Rough figures, taken from calculations and perturbed at random

* rutile GeO2 (P42/mnm), vacancy of O next to interstitial H: approximate DFT-HSE06 (remark: the atom fills the vacancy; at or just beyond a band edge in HSE06) transition level below conduction band (+1/-1) -0.16 eV
* alpha-quartz SiO2 (P3221), As on Si's site next to interstitial O: approximate DFT-HSE06 transition level below conduction band (0/-1) 4.76 eV
* 4H-SiC (P63mc, no. 186), complex formed by antisite C on the Si sublattice and Cl incorporated on the C sublattice: approximate DFT-HSE06 (remark: C_Si–Cl_C(-1) can rearrange into a lower defect; C_Si–Cl_C can rearrange into a lower defect) transition level below conduction band (0/-1) 0.64 eV
* C (Fd-3m, no. 227), complex formed by a substitutional N atom and a native C interstitial: approximate DFT-HSE06 transition level below conduction band (+1/0) 4.93 eV
* monoclinic ZrO2 (P21/c), Al on Zr's site next to interstitial H: approximate DFT-HSE06 transition level below conduction band (+1/0) 4.65 eV
* bixbyite In2O3, complex formed by C incorporated on the O sublattice and H in an interstitial position: approximate DFT-HSE06 (remark: the host may rearrange around C_O–H_i(+3)) transition level below conduction band (+3/+1) 0.86 eV
* BN (F-43m, no. 216), complex formed by S incorporated on the N sublattice and a N monovacancy: approximate DFT-HSE06 (remark: S_N–v_N can rearrange into a lower defect; at or just beyond a band edge in HSE06) transition level below conduction band (+3/+2) 6.03 eV
* MgO, complex formed by Ga incorporated on the Mg sublattice and N incorporated on the O sublattice: approximate DFT-HSE06 transition level below conduction band (0/-2) -0.53 eV